Machine-learning estimates, not calculations

Calculations on the Hf_Ga substitutional defect in the first coordination shell of one F atom in place of a host N atom in wurtzite GaN with ML-estimated HSE06 yield a E_B (neutral) of 0.52 eV.
Calculations on F on O's site next to S on O's site in monoclinic ZrO2 with ML-estimated HSE06 yield a neutral complex dissociation energy of 0.32 eV.
Calculations on the Sc_Hf-Ta_Hf complex in monoclinic HfO2 with surrogate HSE06 yield a binding energy (attraction positive) for Sc_Hf(-1) + Ta_Hf(-1) → Sc_Hf–Ta_Hf(-2) of -0.15 eV.
With ML-predicted HSE06, we obtain for a complex of a Ta_Zr substitution and a Zr_O substitution in HfZrO4 (space group Pc) (an ordered alloy) a fixed-charge binding energy (q = -5) of 1.14 eV.
With ML-predicted HSE06, we obtain for a Ga_O substitution paired with an O vacancy in beta-Ga2O3 (space group C2/m) a reaction energy gain for Ga_O(+5) + v_O(+2) → Ga_O–v_O(+7) of -2 eV.
Calculations on the H_i defect immediately neighbouring La on the Al sublattice in w-AlN with ML-HSE06 yield a binding energy (positive if they attract) (La_Al(0) + H_i(-1) → La_Al–H_i(-1)) of 0.34 eV.
With ML-HSE06, we obtain for the Al_Si-Bi_Si pair in c-Si a binding energy of the complex formed via Al_Si(-1) + Bi_Si(+1) → Al_Si–Bi_Si(0) of 0.67 eV.
With ML-estimated HSE06, we obtain for the first-neighbour pair formed by a single Sb atom replacing Si and interstitial Si in 3C-SiC (space group F-43m) a complex binding energy, Sb_Si(+1) + Si_i(0) + e⁻ → Sb_Si–Si_i(0) of -0.07 eV.
Calculations on Ga on the O sublattice next to the Br_O substitutional defect in hexagonal La2O3 with ML-estimated HSE06 yield a binding energy for all-neutral constituents of 2.43 eV.
With ML-estimated HSE06, we obtain for the nearest-neighbour pair of one C atom in an interstitial position and Nb substituting for Al in θ-Al2O3 (space group C2/m) a binding energy (positive if they attract) (between neutral defects) of 1.9 eV.
With ML-predicted HSE06, we obtain for substitutional Na on the B site immediately neighbouring C at a site normally held by N in h-BN (space group P63/mmc) an equilibrium binding energy at the conduction band's bottom of -2.24 eV.
With ML-HSE06, we obtain for N on O's site next to interstitial O in α-quartz SiO2 a complex binding energy, N_O(-1) + O_i(0) → N_O–O_i(-1) of 1.98 eV.
With surrogate HSE06, we obtain for aluminum in place of one gallium atom paired with arsenic on the indium site in crystalline InGaZnO4, with Ga and Zn ordered in rows a binding energy with pair and constituents neutral of 0.03 eV.
Calculations on an extra, interstitial F atom beside Mg on the Zn site in wurtzite ZnO with ML-predicted HSE06 yield a binding energy when E_F lies at the valence band's top of 0.23 eV.
Calculations on S on the N site beside Ge substituting for Si in β-Si3N4 with ML-HSE06 yield a binding energy (Fermi level at the conduction band's bottom) of -0.02 eV.
With estimated HSE06, we obtain for the 1NN complex of the Cl_i defect with an interstitial H atom in rutile GeO2 a binding energy (attraction positive) for Cl_i(-1) + H_i(+1) → Cl_i–H_i(0) of 1.22 eV.